Machine-learning estimates, not calculations

compound  space group  system  method  remark  result
alpha-Al2O3  -  lithium–phosphorus defect pair (Li_{Al}–P_{Al})  ML-predicted DFT-HSE06  shallow levels aren't counted  (+/0) donor level above the valence band 0.78 eV
GaN  -  tantalum diffusing interstitially, q = 0  ML-DFT-r2SCAN  -  migration barrier 1.3 eV
3C-SiC  -  silver–nitrogen defect pair (Ag_{Si}–N_{C})  ML-estimated DFT-HSE06  -  E_bind (E_F at the VBM, isolated defects minus complex) 0.7 eV
ZnSe  F-43m  Cr migration by the interstitial mechanism, zinc-blende, charge +2  ML-estimated DFT-HSE06  -  migration barrier 0.77 eV
InGaZnO4  P2/m  beryllium–chromium defect pair (Be_{Zn}–Cr_{i}), compositionally ordered alloy  ML-estimated DFT-HSE06  -  E_bind ((Be_{Zn}-Cr_{i}) (q = +4) formed from Be_{Zn} (q = +1) + Cr_{i} (q = +3), isolated defects minus complex) 0.45 eV
polar orthorhombic HfO2  Pca21  tantalum–titanium defect pair (Ta_{Hf}–Ti_{Hf})  ML-DFT-HSE06  -  E_bind (neutral pair from neutral constituents, isolated defects minus complex) 1.26 eV
zinc-blende SiGe  -  aluminum–boron defect pair (Al_{Si}–B_{Si}), compositionally ordered alloy  ML-estimated DFT-HSE06  -  E_bind ((Al_{Si}-B_{Si}) (q = -2) formed from Al_{Si} (q = -1) + B_{Si} (q = -1), isolated defects minus complex) -0.28 eV
ZnO  -  magnesium–selenium defect pair (Mg_{Zn}–Se_{O})  ML-estimated DFT-HSE06  -  E_bind ((Mg_{Zn}-Se_{O}) (q = +2) formed from Mg_{Zn} (q = 0) + Se_{O} (q = +2), isolated defects minus complex) -0.14 eV
β-Ga2O3  C2/m  lithium–scandium defect pair (Li_{Ga}–Sc_{Ga})  surrogate DFT-HSE06  -  E_bind ((Li_{Ga}-Sc_{Ga}) (q = -2) formed from Li_{Ga} (q = -2) + Sc_{Ga} (q = 0), isolated defects minus complex) 0.12 eV
hexagonal BN  -  nitrogen–sodium defect pair (N_{B}–Na_{i})  ML-estimated DFT-HSE06  shallow levels aren't counted  (+/0) donor level above the valence band 3.14 eV
zinc-blende GaAs  F-43m  F on As's site next to a vacancy of As  ML-estimated DFT-HSE06  -  E_bind ((F_{As}-V_{As}) (q = +1) formed from F_{As} (q = 0) + V_{As} (q = +1), isolated defects minus complex) 1.25 eV
wurtzite AlN  P63mc  Te on N's site next to Ti on Al's site  ML-DFT-HSE06  -  E_bind ((Te_{N}-Ti_{Al}) (q = +3) formed from Te_{N} (q = +2) + Ti_{Al} (q = +1), isolated defects minus complex) -0.63 eV
YOF  R-3m  argon diffusing interstitially, rhombohedral, q = 0  estimated DFT-r2SCAN  -  migration barrier 1.27 eV
ZrSiO4  I41/amd  As migration by the interstitial mechanism, zircon-type, charge -1  estimated DFT-r2SCAN  -  migration barrier 0.61 eV
TiO2  I41/amd  diffusion of the Se_{O}-V_{O} complex, anatase, q = +2  ML-DFT-HSE06  -  migration barrier 2.2 eV
Ge  -  ruthenium diffusing interstitially, q = 0  ML-DFT-r2SCAN  -  migration barrier 0.81 eV
In2O3  Ia-3  nickel diffusing interstitially, bixbyite, q = 0  ML-estimated DFT-r2SCAN  -  migration barrier 0.83 eV
GeO2  P3121  nitrogen diffusing interstitially, α-quartz, q = +1  ML-DFT-r2SCAN  -  migration barrier 1.36 eV
cuprite (Cu2O)  -  gallium–indium defect pair (Ga_{Cu}–In_{Cu})  estimated DFT-HSE06  -  E_bind (E_F at the CBM, isolated defects minus complex) 0.09 eV
InP  -  nickel–titanium defect pair (Ni_{In}–Ti_{In})  ML-estimated DFT-HSE06  -  E_bind ((Ni_{In}-Ti_{In}) (q = 0) formed from Ni_{In} (q = -1) + Ti_{In} (q = +1), isolated defects minus complex) 0.26 eV
ZnTe  -  nitrogen–zirconium defect pair (N_{Te}–Zr_{Zn})  estimated DFT-HSE06  shallow levels aren't counted  (+/-) transition level above the valence band 1.53 eV
C  Fd-3m  silicon–sodium defect pair (Si_{C}–Na_{i})  ML-DFT-HSE06  -  E_bind ((Si_{C}-Na_{i}) (q = +1) formed from Si_{C} (q = 0) + Na_{i} (q = +1), isolated defects minus complex) -0.18 eV
alpha-quartz SiO2  P3221  As on Si's site next to P on O's site  surrogate DFT-HSE06  -  E_bind (neutral pair from neutral constituents, isolated defects minus complex) 3.64 eV
Si2N2O  Cmc21  chlorine–fluorine defect pair (Cl_{N}–F_{N})  ML-predicted DFT-HSE06  shallow levels aren't counted  (4+/2+) transition level above the valence band 1.71 eV
CdTe  -  bromine diffusing interstitially, q = -1  ML-DFT-r2SCAN  -  migration barrier 0.82 eV
cubic Y2O3  -  carbon–fluorine defect pair (C_{O}–F_{O})  ML-predicted DFT-HSE06  shallow levels aren't counted  (+/0) donor level above the valence band 3.01 eV
β-Si3N4  P63/m  cadmium–hydrogen defect pair (Cd_{Si}–H_{i})  ML-estimated DFT-HSE06  -  E_bind ((Cd_{Si}-H_{i}) (q = +1) formed from Cd_{Si} (q = 0) + H_{i} (q = +1), isolated defects minus complex) 0.67 eV
HfZrO4  Pc  iron diffusing interstitially, ordered ferroelectric, q = +2  ML-estimated DFT-r2SCAN  -  migration barrier 2.17 eV
Sc2O3  Ia-3  tungsten diffusing interstitially, bixbyite, q = +2  ML-estimated DFT-HSE06  -  migration barrier 2.4 eV
AlAs  -  calcium diffusing interstitially, q = +2  estimated DFT-HSE06  -  migration barrier 1.53 eV
GaP  -  bromine–oxygen defect pair (Br_{P}–O_{i})  surrogate DFT-HSE06  -  E_bind (neutral pair from neutral constituents, isolated defects minus complex) 0.27 eV
ZrO2  P42/nmc  diffusion of the N_{O}-V_{O} complex, tetragonal, q = -1  ML-DFT-HSE06  -  migration barrier 2.48 eV